ML estimates for known or invented materials (not first-principles results).

Crystal	Functional	Remark	Formation energy [eV/atom]
amorphous Ge89Pb11 oxide	ML-r2SCAN+rVV10	a learned potential made the glass	-1.7